These calculated values have been blurred a little, so none is exact.

For substitutional Al on Ge or Si sites at the Si0.5Ge0.5/Si(110) interface (1.19×10¹⁴ per cm²) (remark: the alloy is an ordered stand-in), the approximate HSE06 energy relative to the main interface site (in place of Si, in the interior of Si0.5Ge0.5) is about -0.02 eV.
In approximate r2SCAN, the energy relative to the main interface site (in place of Si, in the first atomic layer of Si0.75Ge0.25) associated with substitutional N on Ge or Si sites at the Si0.75Ge0.25/Si(001) interface (1.69×10¹⁴ per cm²) (remark: another sort of site lies lower; the alloy is an ordered stand-in; a nearly equal site gives another shift) is 0.1 eV.
In approximate r2SCAN, the energy relative to the main interface site (in place of Ge, in the interior of Si0.75Ge0.25) associated with In in place of Ge or Si at the interface of Si0.75Ge0.25 on Si(110) (1.19×10¹⁴ per cm²) (remark: the alloy is an ordered stand-in) is 0.0 eV.
Within approximate r2SCAN, the energy relative to the main interface site (in place of Si, in the sixth atomic layer of Si) for substitutional In on Ge or Si sites at the Si0.5Ge0.5/Si(111) interface (1.95×10¹⁴ per cm²) (remark: the alloy is an ordered stand-in) comes to 0.23 eV.
What does approximate r2SCAN give for the energy relative to the main interface site (in place of Ge, in the third atomic layer of Ge) of GaAs on Ge(001) with Bi incorporated on Ge sites at the interface (1.55×10¹⁴ per cm²)? 0.04 eV.
With approximate r2SCAN, the energy relative to the main interface site (in place of Al, in the interior of In0.5Al0.5As) for Al- or In-site Mg at the In0.5Al0.5As-on-InP(001) interface (1.43×10¹⁴ per cm²) is about 0.0 eV.
Note on Sn in place of Ge at the interface of GaAs on Ge(110) (1.46×10¹⁴ per cm²): energy relative to the main interface site (in place of Ge, in the first atomic layer of Ge) with approximate r2SCAN is about -0.01 eV.
